Estimates for ideal, clean interfaces

formula, functional, remark, interfacial work of separation [J/m²]
monoclinic Sr2B2O5(001)/orthorhombic perovskite GdGaO3(001) interface, ML-predicted r²SCAN+rVV10, -, 1.86
CsCl-type TbMg(100)/D0a Cu3Al(001) interface, ML-predicted r²SCAN+rVV10, -, 2.72
tetragonal TiAl3(112)/monoclinic Hf2Te(100) interface, ML-predicted r²SCAN+rVV10, -, 2.08
TaN(10-11) [P-6m2]/tetragonal Co2B(101) interface, ML-predicted r²SCAN+rVV10, -, 4.44
cubic NbRuSb(100)/orthorhombic Ba2PdF6(100) interface, ML-predicted r²SCAN+rVV10, -, 1.39
hexagonal Pt2Si3(10-10)/antiferroelectric PbZrO3(100) interface, ML-predicted r²SCAN+rVV10, this method failed a lab check: work of separation, 1.21
orthorhombic ZrGe2(010)/body-centered cubic Na(100) interface, ML-predicted r²SCAN+rVV10, -, 1.31
hexagonal close-packed Os(0001)/ilmenite-type CaSnO3(0001) interface, ML-predicted r²SCAN+rVV10, this method failed a lab check: work of separation, 0.62
cubic ZrIr3(111)/cubic ZrRu(111) interface, ML-predicted r²SCAN+rVV10, -, 4.47
hexagonal TiSe(10-10)/tetragonal RuIn3(101) interface, ML-predicted r²SCAN+rVV10, this method failed a lab check: work of separation, 1.64
hexagonal YB2(11-20)/chalcopyrite AgGaTe2(101) interface, ML-predicted r²SCAN+rVV10, this method failed a lab check: work of separation, 1.57
orthorhombic Pd7Se4(010)/face-centered cubic Ac(111) interface, ML-predicted r²SCAN+rVV10, -, 3.04
I-4 Zr3Te(100) on Pm-3m BaMoO3(100), ML-predicted r²SCAN+rVV10, -, 3.04
Au(001) on ZrN(001) (rock salt structure), ML-predicted r²SCAN+rVV10, "this method has passed no lab check, and failed one on pairs that react", 2.44
tetragonal Ta2Se(001)/wurtz-stannite AgCd2GaS4(100) interface, ML-predicted r²SCAN+rVV10, this method failed a lab check: work of separation, 0.42
orthorhombic Pd3S(001)/cubic ThN(100) interface, ML-predicted r²SCAN+rVV10, -, 3.14
rhombohedral PtTe(0001)/orthorhombic BaI2(001) interface, ML-predicted r²SCAN+rVV10, this method failed a lab check: work of separation, 0.31
cubic Ca(110)/body-centered cubic V(100) interface, ML-predicted r²SCAN+rVV10, -, 1.67
Im-3m Na(100) on Fm-3m CaSe(100), ML-predicted r²SCAN+rVV10, this method failed a lab check: work of separation, 0.43
CuZn(110) on Ni2Si(100) (Co2Si structure), ML-predicted r²SCAN+rVV10, "this method has passed no lab check, and failed one on pairs that react", 3.03
Pm-3m LuMg(111) on Pm-3m TiIr3(111), ML-predicted r²SCAN+rVV10, -, 4.01
Fm-3m Ni(100) on Fddd RuGa2(111), ML-predicted r²SCAN+rVV10, this method failed a lab check: work of separation, 3.53
Pm-3m Ba3SnO(100) on Amm2 BaTiO3(100), ML-predicted r²SCAN+rVV10, this method failed a lab check: work of separation, 2.75
F-43m VFeSb(110) on P21/c Ca3WO6(10-1), ML-predicted r²SCAN+rVV10, -, 2.02
baddeleyite-type ZrO2(111)/TiAl(101) interface, ML-predicted r²SCAN+rVV10, this method failed a lab check: a work of adhesion's change between two substrates, 1.77
body-centered cubic Mo(111)/cubic Si(110) interface, ML-predicted r²SCAN+rVV10, this method failed a lab check: work of separation, 3.89
B2 HoHg(111)/orthorhombic IrSi(011) interface, ML-predicted r²SCAN+rVV10, -, 3.13
bct In(101)/rhombohedral FeBO3(10-14) interface, ML-predicted r²SCAN+rVV10, this method failed a lab check: work of separation, 0.78
I4/mmm HfH2(101) on Im-3m K(100), ML-predicted r²SCAN+rVV10, -, 0.5
hexagonal Ti(0001)/TaN(10-10) [P-62m] interface, ML-predicted r²SCAN+rVV10, -, 6.48
orthorhombic ZnSiN2(010)/orthorhombic K2S3(010) interface, ML-predicted r²SCAN+rVV10, -, 0.95
hexagonal MoS2(0001)/hexagonal LiO(0001) interface, ML-predicted r²SCAN+rVV10, -, 0.48